Rough figures, taken from calculations and perturbed at random.

Our approximate HSE06 + SOC estimate of the conduction band lineup (InP measured from In0.3125Ga0.6875As0.8125P0.1875) for the In0.3125Ga0.6875As0.8125P0.1875/InP heterojunction on a (001) InP substrate is 0.08 eV.
If you need the conduction band lineup (Si0.3125Ge0.6875 measured from Si0.03125Ge0.96875) for the SiGe (Ge fraction 0.96875)/SiGe (Ge fraction 0.6875) heterojunction on a (001) Ge substrate, approximate HSE06 + SOC gives about -0.05 eV.
With the approximate HSE06 + SOC functional, the conduction band lineup (Al0.125Ga0.875N measured from AlN) for the AlN/AlGaN (Al fraction 0.125) heterojunction on a (0001) Al0.0625Ga0.9375N substrate works out to about -1.13 eV.
Within approximate HSE06 + SOC, the conduction band lineup (GaAs0.5625P0.4375 measured from ZnSe) for ZnSe/GaAs0.5625P0.4375 on ZnSe(110) (remark: this method failed a lab check: barrier for electrons) comes to 0.1 eV.
Using approximate HSE06 + SOC, we find that the conduction band lineup (GaAs0.3125Sb0.6875 measured from In0.9375Ga0.0625As) for the InGaAs (In fraction 0.9375)/GaAsSb (Sb fraction 0.6875) heterojunction on a (110) InP substrate is about 0.96 eV.
Modelling the GaAsSb (Sb fraction 0.1875)/AlGaAs (Al fraction 0.125) heterojunction on a (110) Al0.125Ga0.875As substrate with approximate HSE06 + SOC, one finds that the conduction band lineup (Al0.125Ga0.875As measured from GaAs0.8125Sb0.1875) is -0.35 eV.
The approximate HSE06 + SOC prediction for the conduction band lineup (In0.125Al0.4375Ga0.4375N measured from In0.125Al0.625Ga0.25N) of the In0.125Al0.625Ga0.25N/In0.125Al0.4375Ga0.4375N heterojunction on a (0001) GaN substrate is -0.2 eV.
The conduction band lineup (InP measured from In0.875Al0.125As0.6875P0.3125) for the In0.875Al0.125As0.6875P0.3125/InP heterojunction on a (001) InP substrate, according to approximate HSE06 + SOC, is about 0.1 eV.
In approximate HSE06 + SOC, the conduction band lineup (In0.0625Al0.9375As measured from ZnS0.375Se0.625) associated with ZnS0.375Se0.625/In0.0625Al0.9375As on GaAs(110) (remark: this method failed a lab check: barrier for electrons) is about 0.14 eV.
The table lists the approximate HSE06 + SOC conduction band lineup (Al0.875Ga0.125As0.0625Sb0.9375 measured from InAs) for the InAs/Al0.875Ga0.125As0.0625Sb0.9375 heterojunction on a (001) GaSb substrate as 1.19 eV.
For the β-(Al0.625Ga0.375)2O3/β-Ga2O3 heterojunction on a (001) β-Al1.5In0.25Ga0.25O3 substrate, approximate dielectric-dependent hybrid + SOC gives the conduction band lineup (β-Ga2O3 measured from β-Al1.25Ga0.75O3) as -1.30 eV.
Q: What is the approximate dielectric-dependent hybrid + SOC conduction band lineup (BaTiO3 measured from LaGa0.25Sc0.75O3) for the LaGa0.25Sc0.75O3/BaTiO3 heterojunction on a (001) LaGa0.25Sc0.75O3 substrate (remark: this method failed a lab check: barrier for electrons)? A: about -3.06 eV.
The approximate HSE06 + SOC value of the conduction band lineup (In0.1875Al0.3125Ga0.5Sb measured from In0.6875Ga0.3125As0.4375Sb0.5625) for In0.6875Ga0.3125As0.4375Sb0.5625/In0.1875Al0.3125Ga0.5Sb on AlAs0.125Sb0.875(001) is 0.8 eV.
With approximate HSE06 + SOC, the conduction band lineup (Ge measured from MgS) for the MgS/Ge heterojunction on a (110) Ge substrate (remark: this method failed a lab check: barrier for electrons) is -0.58 eV.
